compound & space group & system & theory & remark & result \\
\hline
Zn$_{3}$O$_{2}$(CO$_{3}$) & P6$_{3}$/mmc, No. 194 & - & ML-r²SCANh & - & static dielectric constant 12 \\
La$_{2}$ScRh$_{4}$Ga$_{3}$ & P$\bar{4}$m2, No. 115 & - & ML-r2SCAN meta-GGA & - & plasma frequency 3.1 eV \\
strontium yttrate & P$\bar{6}$, No. 174 & - & ML-r2SCAN meta-GGA & - & static dielectric constant 20 \\
tristrontium dinitride & Ia$\bar{3}$, No. 206 & $\mathrm{N_{i}}$ & ML-HSE06 hybrid DFT & further charges may be stable & transition level above valence band (0/-1) 1.4 eV \\
ML ZrS$_{2}$ in contact with Ta(110) & - & - & ML-r²SCAN+rVV10 with HSE06 band edges & this method failed a lab check & electron barrier 0.7 eV \\
yttrium(III) phosphate & I4$_{1}$/amd, No. 141 & - & ML-r2SCAN meta-GGA & - & electronic permittivity 3.1 \\
C$_{6}$H$_{6}$BrCuNO$_{4}$ & P2$_{1}$/c, No. 14 & one nitrogen and one bromine atom with their lattice sites swapped, charge: 0 & ML-r2SCAN meta-GGA & - & energy to exchange two nearby atoms 2.6 eV \\
Ba$_{17}$Ca$_{7}$Sn$_{16}$As$_{4}$ & Imm2, No. 44 & - & ML-r²SCAN+rVV10 & - & bulk modulus 33 GPa \\